Machine-learning estimates for known or invented materials (not simulated directly):

Crystal & Space group & System & Functional & Remark & Result \\
\hline
Th8PtAgAu2 & P2/m & - & ML-r2SCAN & - & Fermi-level DOS including spin-orbit effects 0.99 per eV per atom \\
Nb$_2$Ta$_2$Ti$_3$ & C2/m, #12 & - & ML-r2SCAN & - & interband ε$_2$ at 1.25 eV 27.8 \\
Mg3BN3 & P63/mmc & Co on Mg's site & ML-r2SCAN with HSE06 band edges & further charges may be stable & (+/0) donor level below the conduction band 1.81 eV \\
ZnSnP4O12 & C2/c & - & ML-r2SCAN & - & estimated hydrostatic deformation potential of the lowest direct gap (dE/d ln V) 0.43 eV \\
Hg$_3$AsS$_4$H & P6$_3$mc, #186 & - & ML-HSE06 & - & electronic polarizability α$_e$ 32.1 Å³ per formula unit \\
C6H5BrN2O2 & P-1 & - & ML-r2SCAN+rVV10 shifted to the HSE06 gap & - & direct absorption onset at α = 10 μm⁻¹ 3.28 eV \\
PdCu$_2$Ga$_3$Mg$_6$ & C2/m, #12 & - & ML-r2SCAN & - & longitudinal sound velocity 4.98 km s⁻¹ \\
Al$_2$Cu$_7$O$_{10}$ & P$\bar{1}$, #2 & - & ML-r2SCAN+U & - & F$_{vib}$(1000 K) -209 meV per atom \\